Surrogate-model predictions for possibly hypothetical materials:

## β-AlGaO3/β-In0.5Al0.5GaO3 heterostructure on β-AlIn0.25Ga0.75O3(010)
an ML model of a dielectric-dependent hybrid + spin-orbit coupling results
remark: this method failed a lab check
conduction band offset Ec(second layer) − Ec(first layer): -1.25 eV

## β-Ga0.5Al1.5O3/β-In0.5Al1.5O3 heterostructure on β-Al0.25Ga1.75O3(010)
an ML model of a dielectric-dependent hybrid + spin-orbit coupling results
remark: this method failed a lab check
conduction band offset Ec(second layer) − Ec(first layer): -0.73 eV

## SrZrO3/SrGeO3 heterostructure on PbSnO3(001)
an ML model of a dielectric-dependent hybrid + spin-orbit coupling results
remark: this method failed a lab check
conduction band offset Ec(second layer) − Ec(first layer): -3.17 eV

## AgNbO3/CaTiO3 heterostructure on SrTiO3(001)
an ML model of a dielectric-dependent hybrid + spin-orbit coupling results
remark: this method failed a lab check
conduction band offset Ec(second layer) − Ec(first layer): 0.81 eV